Within ML-DFT-HSE06, Zr6B2CS3 in P-1 is found to have a predicted electronic band gap of 0.00 eV.

Within ML-DFT-HSE06, CuMn2Te2 in P4mm is found to have a predicted electronic band gap of 1.38 eV.

Within ML-DFT-HSE06, GeSi8As7 in P2/m is found to have a predicted electronic band gap of 1.38 eV.

Within ML-DFT-HSE06, Sr2ZnIrO6 in Pna21 is found to have a predicted electronic band gap of 2.00 eV.

AlS2O5F in P2/c was studied in ML-DFT-HSE06, where its predicted electronic band gap equals 5.74 eV.

Within ML-DFT-HSE06, La2Zr2As4O13 in I-4 is found to have a predicted electronic band gap of 4.38 eV.

Within ML-DFT-HSE06, K2Rb3Na5Fe10H24Cl16 in Pna2_1 is found to have a predicted electronic band gap of 2.79 eV.

YCr4Si4O15 in C2 was studied in ML-DFT-HSE06, where its predicted electronic band gap equals 2.94 eV.

Within ML-DFT-HSE06, Nd2TiVO6 in P21/c (remark: 4f levels left out) is found to have a predicted electronic band gap of 1.58 eV.

Within ML-DFT-HSE06, Rb2MnGeCl6 in Fm-3m is found to have a predicted electronic band gap of 3.52 eV.

VCuAgSnPbO7 in P-1 was studied in ML-DFT-HSE06, where its predicted electronic band gap equals 2.98 eV.

Within ML-DFT-HSE06, AgB2AsO6 in C2/c is found to have a predicted electronic band gap of 3.73 eV.

Ge2Sb2Te3MoPb in P2_1 was studied in ML-DFT-HSE06, where its predicted electronic band gap equals 0.71 eV.

Within an ML model of an optimally tuned hybrid with spin-orbit coupling, AgInTeSe in I2_12_12_1 is found to have a predicted electronic band gap of 1.04 eV.

RbBiP2S6 in P21 was studied in ML-DD-r2SCANH with spin-orbit coupling, where its predicted electronic band gap equals 3.32 eV.

Within ML-DFT-HSE06, TlCuCaF5 in Imma is found to have a predicted electronic band gap of 4.10 eV.

Within ML-DFT-HSE06, Li5Ba6In5CdGe4Si2S24 in P1 is found to have a predicted electronic band gap of 2.63 eV.

Within ML-DFT-HSE06, Tl6In3SBr13 in Pnn2 is found to have a predicted electronic band gap of 3.10 eV.

Within ML-DFT-HSE06, Na2Sn2SbRhWO10 in P2_1/c is found to have a predicted electronic band gap of 2.14 eV.

Rb4MgMn5Cd2Ge2Se14 in I-42m was studied in ML-GW (G0W0 from r2SCAN), where its predicted electronic band gap equals 2.42 eV.

Within ML-DD-r2SCANH with spin-orbit coupling, TiTcO4 in P2/c is found to have a predicted electronic band gap of 2.15 eV.

CaBi4I6 in P4/mnc was studied in ML-HSEsol, where its predicted electronic band gap equals 1.21 eV.

Y16CuGa15O48 in P-1 was studied in ML-DFT-HSE06, where its predicted electronic band gap equals 2.48 eV.

MgZn3Te4 in P-43m was studied in ML-DD-r2SCANH with spin-orbit coupling, where its predicted electronic band gap equals 2.52 eV.

Ag2InGe in Cmmm was studied in ML-DFT-HSE06, where its predicted electronic band gap equals 0.00 eV.

ZnH(OH) in P2_1 was studied in ML-DFT-HSE06, where its predicted electronic band gap equals 4.43 eV.

Within ML-DFT-HSE06, Zn24B24AsO24N23 in Cm is found to have a predicted electronic band gap of 3.13 eV.

Within ML-DD-r2SCANH, NaFeTi2O6 in P2_1/m is found to have a predicted electronic band gap of 4.20 eV.

Within ML-DFT-HSE06, C26H36N2O4 in P-1 is found to have a predicted electronic band gap of 3.83 eV.

Within ML-DFT-HSE06, CaSc4B4ON2 in P3m1 is found to have a predicted electronic band gap of 0.00 eV.

Li4Al3Sb2Te2I3 in I-4m2 was studied in ML-DD-RSH-CAM with spin-orbit coupling, where its predicted electronic band gap equals 2.52 eV.

Rb2NbBr3 in Cmcm was studied in ML-DFT-HSE06, where its predicted electronic band gap equals 1.26 eV.